A fitted model's guesses for real and hypothetical materials (not first-principles results).

[ML-r²SCAN+rVV10] rhombohedral In2 K1 Na1 S4 (R-3m): isotope-pure κ_ph at T = 300 K, averaged over directions (BTE, r2SCAN) = 3.16 W/mK
[ML-r²SCAN+rVV10] tetragonal O1 Se1 Zr1 (P4/nmm): isotope-pure κ_ph at T = 300 K, averaged over directions (BTE, r2SCAN) = 14.7 W/mK
[ML-r²SCAN+U] SrMgCaF6 (P-31c), at 300 K: κ_lat without phonon-isotope scattering = 3.3 W/mK
[ML-DFT-r2SCAN] orthorhombic Ag1 As1 Lu1 O6 Sb1 (Aea2), at T = 300 K: κ_lat without phonon-isotope scattering = 1.70 W/mK
[ML-DFT-r2SCAN] BaSrSn2Se2O12 (P21): isotope-pure κ_ph at T = 300 K, averaged over directions (BTE, r2SCAN) = 2.65 W/mK
[ML-DFT-r2SCAN] triclinic Cs2 O7 Pt2 Ti2 (P-1): isotope-pure κ_ph at T = 300 K, averaged over directions (BTE, r2SCAN) = 1.88 W/mK
[ML-r²SCAN+rVV10] tetragonal Ag1 B1 Ge1 S4 (I-4), temperature: 300: isotope-pure κ_ph at T = 300 K, averaged over directions (BTE, r2SCAN) = 2.79 W/mK
[ML-DFT-r2SCAN] trigonal Ge3 Lu4 O12 (P3121): isotope-pure κ_ph at T = 300 K, averaged over directions (BTE, r2SCAN) = 2.29 W/mK